formula  method  remark  work of separation [J/m^2]
bilayer Sb2SeS2  ML-r2SCAN+rVV10  this method failed a lab check  0.29
bilayer La2SeI2  ML-r2SCAN+rVV10  this method failed a lab check  0.21
bilayer Hf2PS2  ML-r2SCAN+rVV10  this method failed a lab check  0.32
bilayer Pt2TlSe3  ML-r2SCAN+rVV10  this method failed a lab check  0.48
bilayer SrBi2O4  ML-r2SCAN+rVV10  this method failed a lab check  0.35
bilayer NbTe2  ML-r2SCAN+rVV10  this method failed a lab check  0.45
bilayer TaFe2Te2  ML-r2SCAN+rVV10  this method failed a lab check  0.37
bilayer InNiTe3  ML-r2SCAN+rVV10  this method failed a lab check  0.40
bilayer TaTe4Br  ML-r2SCAN+rVV10  this method failed a lab check  0.30
bilayer NiGeSe3  ML-r2SCAN+rVV10  this method failed a lab check  0.30
bilayer RbF(Na2O)2  ML-r2SCAN+rVV10  this method failed a lab check  0.39
bilayer NbSiTe  ML-r2SCAN+rVV10  this method failed a lab check  0.40